# A fitted model's guesses for known or invented materials (not first-principles results)

We ran ML-r2SCAN+rVV10 with HSE06 band edges on P vacancy in K3P in Fm-3m (remark: further charges may be stable) and found that its (1+/0) charge transition level above the VBM is 1.5 eV. We ran ML-r2SCAN+rVV10 with HSE06 band edges on the SrGd2O4 (100) (Pnma)/Se (10-10) (P3121) heterointerface (remark: 4f levels left out) and found that its valence band offset (film relative to the substrate) is -1.0 eV. We ran ML-r²SCAN on a TaN/SiGe (100) Schottky contact and found that its areal energy density of the interface is -0.4 J/m2. We ran ML-r2SCAN+rVV10 on tetragonal NiSnTe2 in P4/mmm (remark: without LO-TO splitting) and found that its highest phonon wavenumber at q = 0 (without LO–TO splitting) is 162 1/cm. We ran ML-HSE06 + spin-orbit coupling on Al0.3125Ga0.6875As0.0625Sb0.9375/ZnTe on a (110) InAs substrate (remark: this method failed a lab check) and found that its valence band offset (first layer relative to the second layer) is 0.7 eV. We ran ML-r2SCAN+U and HSE06 on monoclinic SrSi(BSe3)2 in P21 and found that its electronic dielectric constant is 5.7. When an aluminum atom occupying a silicon lattice site (Al_Si) in tetragonal Mg2SnSiAs4 in I-4 is calculated with ML-r2SCAN+rVV10 with HSE06 band edges (remark: further charges may be stable), the (0/1-) charge transition level above the VBM is 0.1 eV. When LaLuO3/SrZr0.25Ti0.75O3 on KNbO3(001) is calculated with an ML model of a dielectric-dependent hybrid + spin-orbit coupling (remark: this method failed a lab check), the valence band offset (first layer relative to the second layer) is 0.4 eV. When the (211) surface of Ac12SiO20 in I23 is calculated with ML-r²SCAN, the ionization potential is 4.2 eV. When the (010) surface of LuPtAl in Pnma is calculated with ML-r2SCAN+rVV10, the surface energy is 1.9 J/m2. When orthorhombic Ba4As2S in P21212 is calculated with ML-r2SCAN+rVV10, the hole eff. mass is 1.2 m_0. When the (-1 1 1) triclinic TlSbS2 surface in P-1 (from the bulk band edges) is calculated with ML-HSE06, the ionization potential is 5.2 eV.